These calculated values have been blurred a little, so none is exact.

With the approximate HSE06 functional, the valence-band edge of In<sub>0.5</sub>Al<sub>0.5</sub>P above that of In<sub>0.5</sub>Ga<sub>0.5</sub>P for the In<sub>0.5</sub>Al<sub>0.5</sub>P/In<sub>0.5</sub>Ga<sub>0.5</sub>P(001) heterojunction works out to -0.12 eV.
Within approximate HSE06, the valence-band edge of GaP above that of Si for the interface of GaP on Si(001) comes to about -0.8 eV.
The valence-band edge of GaAs above that of Ge for the GaAs/Ge(001) heterointerface, according to approximate HSE06, is -1.04 eV.
The approximate HSE06 valence-band edge of Ge above that of Si for the interface of Ge on Si(110) is 0.85 eV.
The short answer is that the approximate HSE06 valence-band edge of Si<sub>0.5</sub>Ge<sub>0.5</sub> above that of Si for the Si<sub>0.5</sub>Ge<sub>0.5</sub>/Si(110) heterointerface (remark: the alloy is an ordered stand-in) is about 0.38 eV.
Entry for the Si<sub>0.75</sub>Ge<sub>0.25</sub>/Si(001) heterointerface (remark: the alloy is an ordered stand-in): approximate HSE06 valence-band edge of Si<sub>0.75</sub>Ge<sub>0.25</sub> above that of Si = 0.26 eV.
With exchange and correlation described by approximate HSE06, the valence-band edge of GaP above that of Si for the GaP/Si(001) heterointerface is about -0.80 eV.
The value we adopt for the approximate r²SCAN valence-band edge of In<sub>0.5</sub>Ga<sub>0.5</sub>P above that of GaAs of the In<sub>0.5</sub>Ga<sub>0.5</sub>P/GaAs(001) heterojunction is -0.16 eV.
For the valence-band edge of AlN above that of GaN of the interface of AlN on GaN(0001), approximate HSE06 yields -0.29 eV.
Approximate HSE06 valence-band edge of GaP above that of Si for the GaP/Si(001) heterointerface: -0.86 eV.
Within the approximate HSE06 approximation, the valence-band edge of Al<sub>0.25</sub>Ga<sub>0.75</sub>N above that of GaN for the Al<sub>0.25</sub>Ga<sub>0.75</sub>N/GaN(0001) heterojunction takes the value -0.2 eV.
Note that the approximate HSE06 valence-band edge of Al<sub>0.25</sub>Ga<sub>0.75</sub>N above that of GaN for the interface of Al0.25Ga0.75N on GaN(0001) is -0.2 eV.
If approximate HSE06 is used for the AlN/GaN(0001) heterojunction, the resulting valence-band edge of AlN above that of GaN is -0.55 eV.
We report the approximate HSE06 valence-band edge of Si<sub>0.5</sub>Ge<sub>0.5</sub> above that of Si for the Si<sub>0.5</sub>Ge<sub>0.5</sub>/Si(111) heterointerface (remark: the alloy is an ordered stand-in) as 0.4 eV.
With approximate HSE06, the valence-band edge of Si<sub>0.5</sub>Ge<sub>0.5</sub> above that of Si for the Si<sub>0.5</sub>Ge<sub>0.5</sub>/Si(110) heterointerface (remark: the alloy is an ordered stand-in) is about 0.3 eV.
System: the interface of Ge on Si0.25Ge0.75(001) (remark: the alloy is an ordered stand-in); functional: approximate HSE06; valence-band edge of Ge above that of Si<sub>0.25</sub>Ge<sub>0.75</sub>: 0.2 eV.
